# Learned estimates of DFT results for known or invented materials (not first-principles results)

Crystal	Symmetry	Method	Remark	Result
CrNp2O5N	Pmn21	ML-r²SCAN+U	without LO-TO splitting	highest zone-center phonon frequency 760 cm⁻¹
GaP1−xSbx (x = 0.875)/HgxMg1−xSe (x = 0.375) interface, (110) orientation, at the in-plane lattice constant of InP	-	ML-HSE06+SOC	this method failed a lab check	hole barrier from the first layer into the second 1.64 eV